A fitted model's guesses for real and hypothetical materials (not calculations).

With ML-DFT (r2SCAN), we obtain for melt-quenched amorphous (SiO2)0.773(Al2O3)0.227 (remark: a learned potential made the glass) a formation energy of -3.0 eV/atom. Calculations on Na3Sr4Ta2H3O12 in P63/m with ML-DFT (r2SCAN) yield an electronic permittivity of 3.1. Calculations on the (110) surface of ThPt2 in I4/mmm with ML-r2SCAN+rVV10 yield a surface energy of 1.4 J/m². With ML-r2SCAN+rVV10 with HSE06 band edges, we obtain for trigonal Sm2O2Se(01-11) covered by orthorhombic V2C(111) (remark: this method failed a lab check; 4f levels left out) an electron barrier of 0.7 eV. Calculations on P-3m1 Sb2Te(0001) on P-3m1 TiS2(0001) with ML-r2SCAN+rVV10 with HSE06 band edges (remark: this method failed a lab check) yield an electron barrier of 0.2 eV. With ML-r2SCAN+rVV10, we obtain for Pd(001)/Nb2C(01−11) (remark: this method failed a lab check) a work of separation of 4.4 J/m². Calculations on amorphous Ge32Ga24Te44 with ML-r2SCAN+D3 (remark: a learned potential made the glass) yield a predicted gap without tail states of 1.2 eV. With ML-r2SCAN+rVV10, we obtain for BL Sr2FeO3Br (remark: this method failed a lab check) a work of separation of 0.32 J/m². Calculations on Ga(010)/AlF3(10−10) with ML-r2SCAN+rVV10 with HSE06 band edges yield an electron barrier of 2.8 eV. Calculations on the ZrSiTe–ML PbI2 interface with ML-r2SCAN+rVV10 yield a unrelaxed work of separation of 0.2 J/m². Calculations on the (301) surface of PdHf2O6 in P212121 (from the bulk band edges) with ML-hybrid DFT (HSE06) yield an ionization potential of 8.0 eV. With ML-HSE06+SOC, we obtain for the junction between AlAs0.5625P0.4375 and In0.375Ga0.625P, strained to GaAs0.9375Sb0.0625 (001) (remark: this method failed a lab check) an electron barrier from the first layer into the second of 0.3 eV. Calculations on the GaN/amorphous La0.5Sm0.5O1.09N0.27 interface with ML-r2SCAN with hybrid band edges (remark: a learned potential made the glass; this method failed a lab check; 4f levels left out) yield an electron barrier of 0.9 eV. With ML-r2SCAN and r2SCAN+rVV10, we obtain for MgHgInS3 in P1, triclinic an electronic permittivity of 5.6. With ML-r2SCAN+rVV10, we obtain for Co7Ge(100) in C2/m, monoclinic a work function of 4.7 eV. With ML-r2SCAN+rVV10, we obtain for the As–Te exchange defect in As2Te3 in R-3m, rhombohedral (charge: 0) an energy to exchange two nearby atoms of 0.5 eV. Calculations on monazite NdPO4 with ML-DFT (r2SCAN) yield a hole mass of 5 m_e. With ML-r2SCAN+rVV10, we obtain for glassy SiO2-SrO-Al2O3-B2O3 (21 mol% SrO, 6.1 mol% Al2O3 and 4.4 mol% B2O3, balance SiO2) (remark: a learned potential made the glass) a formation energy of -3.1 eV/atom. With ML-HSE06+SOC, we obtain for the junction between Si0.875Sn0.125 and Si0.9375Sn0.0625, strained to Si (001) (remark: this method failed a lab check) an electron barrier from the first layer into the second of 0.0 eV. Calculations on melt-quenched amorphous (SiO2)0.718(K2O)0.141(B2O3)0.141 with ML-DFT (r2SCAN) (remark: a learned potential made the glass) yield a static dielectric constant of 5.0. Calculations on BaAs2O6 in P-31m with ML-DFT (r2SCAN) yield an electronic permittivity by r2SCAN of 3.3. With ML-r2SCAN+rVV10 with HSE06 band edges, we obtain for orthorhombic Sb2Se3(100) covered by orthorhombic Ni2Ge(100) (remark: this method failed a lab check) an electron barrier of 0.6 eV. Calculations on amorphous ZrO2 with a NbBa metal gate with ML-DFT (r2SCAN) (remark: a learned potential made the glass) yield a unrelaxed work of separation of 2.6 J/m². With ML-RPBE, we obtain for Ba2Ta3AtN4(331) in F-43m, cubic an adsorption energy of S by RPBE of -2.4 eV. With ML-r2SCAN+rVV10, we obtain for melt-quenched amorphous (HfO2)0.802(La2O3)0.102(Sc2O3)0.096 (remark: a learned potential made the glass) a density of 8.1 g/cm³. Calculations on Vac_Be migration in BeTa2O4 in I4_1/a, tetragonal (ion charge: 2, path: the easiest) with ML-r2SCAN+U on a learned potential's paths yield a migration barrier of 1.4 eV. With ML-hybrid DFT (HSE06), we obtain for ScGaO3 in C2/m an energy of formation of -2.8 eV per atom. Calculations on BaY2HfAs4 in P2/m, monoclinic with ML-r2SCAN+rVV10 yield an energy of formation of -1.5 eV per atom. Calculations on a F-on-S substitution (F_S) in ordered W0.5Mo0.5S2 in Amm2, orthorhombic with ML-r2SCAN+rVV10 with HSE06 band edges (remark: further charges may be stable) yield a transition level above valence band (+1/0) of 0.7 eV. With an ML model of a dielectric-dependent hybrid+SOC, we obtain for the junction between CaGe0.25Sn0.75O3 and LaLuO3, strained to PbSnO3 (001) (remark: this method failed a lab check) an electron barrier from the first layer into the second of 3.3 eV. Calculations on LaCl3 in P6_3/m, hexagonal with ML-r2SCAN+rVV10 (remark: without LO-TO splitting) yield a top optical phonon of 246 cm⁻¹. Calculations on Li3Zn4NbS8 in P2 with ML-r2SCAN+rVV10 yield a mean electron mass of 2.0 electron masses.